Approximate values from a learned model for known or invented materials (not simulated directly)

formula	symmetry	system	theory	remark	result
lanthanum zirconium aluminum silicide La₂Zr₂Al₃Si₃	#139	-	ML-DFT-r2SCAN	-	predicted band gap 0.00 eV
barium platinum gallium oxide Ba₃PtGaO₆	#167	(011̄2)-oriented surface, from the bulk band edges	ML-DFT-HSE06	-	E_vac − E_VBM 3.16 eV
Cu₂SiS₃ (010) covered by CoSi₂ (111)	-	-	ML-r²SCAN+rVV10	this method failed a lab check	separation work 1.41 J m-2
AlₓGa₁₋ₓP (x = 0.9375)/Al₀.₅Ga₀.₅As₀.₉₃₇₅P₀.₀₆₂₅ heterostructure on GaAs(001)	-	-	ML-HSE06 + spin-orbit coupling	this method failed a lab check	valence band step from the second layer to the first layer -0.57 eV